Values estimated by a neural network for real and hypothetical materials.

According to ML-DFT-r2SCAN, trigonal V3ZnGa2Ru3 (space group #157) has a real part of the dielectric function at 633 nm of 14.1.

According to ML-DFT-r2SCAN, MgBi10Ga2 (space group Fmmm) has a real part of the dielectric function at 633 nm of -24.2.

At the ML-DFT-r2SCAN level, orthorhombic TaFe4B2 (space group #65) shows a real part of the dielectric function at 633 nm of -3.5.

At the ML-DFT-r2SCAN level, tetragonal Ir2AuAg2 (space group #127) shows a real part of the dielectric function at 633 nm of -8.2.

According to ML-DFT-r2SCAN, rhombohedral Ta2Nb2C2N (space group #160) has a real part of the dielectric function at 633 nm of -3.3.

At the ML-DFT-r2SCAN level, hexagonal SrPdTl (space group #189) shows a real part of the dielectric function at 633 nm of -8.0.

According to ML-DFT-r2SCAN, tetragonal Ti3NiGa2 (space group #123) has a real part of the dielectric function at 633 nm of 3.2.

According to ML-DFT-r2SCAN, tetragonal NiPd6Au (space group #123) has a real part of the dielectric function at 633 nm of -15.1.

According to ML-DFT-r2SCAN, orthorhombic Mg6Co10Pt3W (space group #65) has a real part of the dielectric function at 633 nm of -2.9.

According to ML-DFT-r2SCAN, PdIr12Au3 (space group P4/mmm) has a real part of the dielectric function at 633 nm of -25.3.

According to ML-DFT-r2SCAN, tetragonal Er2Yb2Zn (space group #139) has a real part of the dielectric function at 633 nm of -3.4.

According to ML-DFT-r2SCAN, orthorhombic ScRhSi (space group #62) has a real part of the dielectric function at 633 nm of 6.3.